amorphous Zr₆₆Co₂₇Al₇ was studied in ML-r2SCAN (remark: a learned potential made the glass), where its energy of formation from the elements equals -0.1 eV per atom.

amorphous (In₂O₃)₀.₄₆₅(La₂O₃)₀.₁₄₉(Ga₂O₃)₀.₁₄(WO₃)₀.₂₄₆ was studied in ML-r²SCAN+rVV10 (remark: a learned potential made the glass), where its energy of formation from the elements equals -2.2 eV per atom.

amorphous (ZnO)₀.₇₄₆(Ga₂O₃)₀.₁₃(SiO₂)₀.₁₂₄ was studied in ML-r²SCAN+rVV10 (remark: a learned potential made the glass), where its energy of formation from the elements equals -1.9 eV per atom.

Within ML-r²SCAN+rVV10, amorphous (HfO₂)₀.₇₁₆(La₂O₃)₀.₁₃₆(PbO)₀.₁₁₄(SiO₂)₀.₀₃₄ (remark: a learned potential made the glass) is found to have an energy of formation from the elements of -3.5 eV per atom.